TlSb<sub>3</sub>(VO<sub>4</sub>)<sub>4</sub> (space group Pm); ML-r2SCAN+U; largest spin moment within a sphere 0.7 μB
Sr<sub>2</sub>MoO<sub>4</sub> (space group Immm); ML-r2SCAN+U; largest spin moment within a sphere 1.0 μB
Mg<sub>2</sub>NiTeO<sub>6</sub> (space group P2<sub>1</sub>/c); ML-r2SCAN+U; largest spin moment within a sphere 1.7 μB
Y<sub>9</sub>Sc<sub>3</sub>Ni<sub>4</sub>Au<sub>2</sub> (space group Immm); ML-r2SCAN meta-GGA; largest spin moment within a sphere 0.2 μB
CeZn<sub>2</sub>Al<sub>2</sub> (space group I4/mmm); ML-r2SCAN meta-GGA; largest spin moment within a sphere 0.9 μB
SrMnTe<sub>2</sub>S<sub>6</sub> (space group C2/c); ML-r2SCAN+rVV10; largest spin moment within a sphere 4.1 μB
Fr<sub>4</sub>Mn<sub>3</sub>Br<sub>10</sub> (space group I4/mmm); ML-r2SCAN+U+rVV10; largest spin moment within a sphere 4.6 μB
NiPd5Pt2 (space group Pbam); ML-r2SCAN meta-GGA; largest spin moment within a sphere 1.1 μB